| formula | method | remark | result |
|---|---|---|---|
| a-Fe₆₁P₂₅W₁₄ | ML-r2SCAN meta-GGA | a learned potential made the glass | dens. 9.07 g cm⁻³ |
| Mg₂Cu/H-terminated diamond (111) Schottky junction | ML-r2SCAN with HSE06 band edges | this method failed a lab check | n-SBH 4.50 eV |